Surrogate-model predictions

At the ML-predicted hybrid DFT (HSE06) level, the Co-O pair (Coᵢ–Oᵢ) in hexagonal lanthanum(III) oxide (space group P3̄m1) shows a pairing energy (energy released on pairing) for Coᵢ⁺¹ + Oᵢ⁻² -> (Coᵢ-Oᵢ)⁻¹ of 0.68 eV. According to surrogate hybrid DFT (HSE06), the K-Fe pair (K_Hf–Feᵢ) in monoclinic hafnium dioxide (space group P2₁/c) has a pairing energy (energy released on pairing) for Fermi level at the conduction band minimum of 0.06 eV.